Estimates, from a fitted model

# ML-estimated bandgap [electron volts]; ML-estimated formation enthalpy [eV/atom]
YAl₄P₉O₃₀ = 8.12 -2.89
Al0.85Ga0.15As0.4Sb0.6 = 1.50 -0.38
BaTiS₀.₁₅O₂.₈₅ = 2.88 -3.39
K2Ga2GeSe6 = 2.31 -0.92
Li₃KMgAs₂ = 1.68 -0.77
Hg₃SbSe₄Br = 2.02 -0.33
Li₀.₉₄N₀.₀₆Ba₄Sb₃O₁₂ = 3.73 -2.47
Al₂Ag₂P₂S₁₁ = 2.99 -0.58
SGa₀.₂In₂.₈ = 0.65 -0.32
La₂Ga₀.₃₀₃₆In₀.₀₂₆₄BiS₅ = 1.65 -1.66
EuHgS₄Si = 2.47 -1.22
MgYb2O4 = 4.49 -3.51
LiAlO₁₄ = 2.79 -0.53
CsBe2BCl2S3 = 5.26 -1.39
Cs₃Ta₃(BO₆)₂ = 4.10 -2.83
NaCu₃TiTe₄ = 1.30 -0.51